Surrogate-model predictions

| Crystal | Functional | Remark | Work of separation [J/m²] |
|---|---|---|---|
| Y5Ge3(0001) [P63/mcm] with a Sr(10-10) [P63/mmc] overlayer | estimated r²SCAN+rVV10 | - | 1.38 |
| Im-3m Na(110) on P-3m1 BaMg2Bi2(0001) | estimated r²SCAN+rVV10 | this method failed a lab check: work of separation | 0.5 |
| NiGe(011) [Pnma] with a Sr(10-10) [P63/mmc] overlayer | estimated r²SCAN+rVV10 | - | 2.22 |
| Pm-3n Nb3Au(100) on C2221 Y3TaO7(010) | estimated r²SCAN+rVV10 | this method failed a lab check: work of separation | 1.89 |
| SrMnO3(111) [Pm-3m] with a PtTe2(0001) [P-3m1] overlayer | estimated r²SCAN+rVV10 | this method failed a lab check: work of separation | 0.71 |
| MgAu(110) [Pm-3m] with a Nb2Se(100) [C2/m] overlayer | estimated r²SCAN+rVV10 | - | 1.55 |
| Ce(111) on a polar orthorhombic hafnia-structured ZrO2(100) substrate | estimated r²SCAN+rVV10 | this method failed a lab check: a work of adhesion's change between two substrates | 2.06 |
| Cmcm YGe(111) on P42/mnm ZnSb2O6(101) | estimated r²SCAN+rVV10 | this method failed a lab check: work of separation | 2.81 |
| ThO2(111) [Fm-3m] with an YB12(111) [Fm-3m] overlayer | estimated r²SCAN+rVV10 | this method failed a lab check: work of separation | 1.62 |
| Y2Ti2O7(110) [Fd-3m] with a Mn5Ge3(10-10) [P63/mcm] overlayer | estimated r²SCAN+rVV10 | this method failed a lab check: work of separation | 0.93 |
| Ag(100) [Fm-3m] with a Mn2Au(110) [I4/mmm] overlayer | estimated r²SCAN+rVV10 | - | 2.09 |
| Ni3C(10-14) [R-3c] with a HfC(100) [Fm-3m] overlayer | estimated r²SCAN+rVV10 | - | 3.43 |
| CdS(0001)B [P63mc] with a TiSi2(001) [Fddd] overlayer | estimated r²SCAN+rVV10 | this method failed a lab check: work of separation | 1.35 |
| BaO(100) [Fm-3m] with a Cu2ZnSiTe4(001) [I-42m] overlayer | estimated r²SCAN+rVV10 | - | 0.63 |
| Nd(0001) [P63/mmc] with a TaO2(110) [P42/mnm] overlayer | estimated r²SCAN+rVV10 | - | 2.41 |
| Ba2OTe(001) [P4/nmm] with a Na2PtO2(011) [Immm] overlayer | estimated r²SCAN+rVV10 | - | 0.69 |
| CuS(0001) [P63/mmc] with a DyH2(111) [Fm-3m] overlayer | estimated r²SCAN+rVV10 | - | 2.81 |
| Ta2C(0001) [P-3m1] with a BaMoO3(100) [Pm-3m] overlayer | estimated r²SCAN+rVV10 | - | 3.58 |
| P-3m1 Sc2C(0001) on P63/mmc AuSn(10-10) | estimated r²SCAN+rVV10 | - | 2.5 |
| AlF3(11-20) [R-3c] with a Hf2S(0001) [P63/mmc] overlayer | estimated r²SCAN+rVV10 | this method failed a lab check: work of separation | 1.33 |
| TbZn(111) [Pm-3m] with a TiW(110) [Fd-3m] [bcc (110)] overlayer | estimated r²SCAN+rVV10 | - | 3.12 |
| NaInSe2(10-14) [R-3m] with a TaB2(10-11) [P6/mmm] overlayer | estimated r²SCAN+rVV10 | this method failed a lab check: work of separation | 0.9 |
| Sc(0001) on Ti2N(110) (anti-rutile structure) | estimated r²SCAN+rVV10 | this method has passed no lab check, and failed one on pairs that react | 2.77 |
| La(111) on a BaF2(110) substrate | estimated r²SCAN+rVV10 | this method failed a lab check: a work of adhesion's change between two substrates | 0.75 |
| V8N(100) [P42/mnm] with a NbN(100) [Fm-3m] overlayer | estimated r²SCAN+rVV10 | - | 3.96 |
| CaZn2P2(0001) [P-3m1] with an AgInS2(101) [I-42d] overlayer | estimated r²SCAN+rVV10 | - | 0.68 |
| Cmcm ZrSi2(010) on P-4m2 InGaP2(100) [zincblende (110)] | estimated r²SCAN+rVV10 | this method failed a lab check: work of separation | 1.98 |
| I4/mmm TiGa3(001) on Fm-3m Pt(100) | estimated r²SCAN+rVV10 | - | 4.8 |
| Ba2ZnSb2(110) [Ibam] with a TlSe(100) [I4/mcm] overlayer | estimated r²SCAN+rVV10 | - | 0.9 |
| Ta3Al2C(100) [P4132] with a Ta2Se(001) [P4/nmm] overlayer | estimated r²SCAN+rVV10 | - | 1.38 |
| Rh(111) on a B2O3(01−11) substrate | estimated r²SCAN+rVV10 | this method failed a lab check: a work of adhesion's change between two substrates | 0.48 |
| LaScO3(001) [Pnma] with a Ta2C(01-11) [P-3m1] overlayer | estimated r²SCAN+rVV10 | this method failed a lab check: work of separation | 1.96 |